Estimates, from a fitted model

Columns: ML-estimated volume per atom [Å³]; ML-estimated incompressibility [GPa]; ML-estimated heat conductivity [W/(cm K)]; ML-estimated thermal expansion coefficient [10⁻⁶/K]
intermetallic RuSn$_3$: 21.5 102 0.068 12.4
Zn$_3$Si$_3$P$_2$O$_{12}$: 12.78 65 0.0219 7.5
InB$_3$H$_2$SNCl$_3$: 18.83 13.2 0.0147 21.6
TeCo$_4$Sn: 14.34 126 0.096 13.8
rubidium zinc copper iodide (RbZn$_2$CuI$_7$): 38.2 13.2 0.0052 24.8
Ru$_{0.25}$C$_{0.75}$B$_2$: 7.46 237 0.440 6.1
HfSe0.6S1.4: 23.1 38.4 0.057 11.5
Sr2W7O14: 12.13 183 0.0383 8.1
K0.96Rb0.04CaAl2F9: 12.88 66 0.0240 14.7
strontium vanadium iron oxide (SrV$_3$Fe$_3$O$_{12}$): 12.56 109 0.0310 7.0
K$_5$P$_2$Pt: 30.9 22.8 0.0109 32.7
strontium tantalum aluminum oxide (Sr$_4$TaAlO$_8$): 13.69 128 0.0174 10.4
Hf6C5: 13.44 226 0.353 6.2
nickel chromium fluoride (NiCrF$_5$): 11.94 64 0.0328 12.1
zirconium hafnium phosphide (ZrHfP) (Pnma): 18.38 143 0.168 8.2
Sr$_6$Sb$_6$O$_{17}$: 14.51 121 0.0187 11.6
intermetallic YbLi (Pm$\bar{3}$m): 29.5 18.2 0.372 28.2
P$\bar{1}$ Yb$_{11}$H$_2$GeCl$_{11}$: 24.1 39.6 0.0100 23.9
NbSe1.04S0.96: 20.7 45.8 0.062 10.9
Cr10Ag6O33: 13.43 41.1 0.0165 17.5
K3TmCrCl2O5: 19.60 31.8 0.0141 25.4
GaCuReO6: 11.35 127 0.0404 8.3
Tl$_3$As$_2$Cl$_9$: 28.5 16.6 0.00448 31.8
Na3TiP2O9: 12.19 62 0.0222 14.5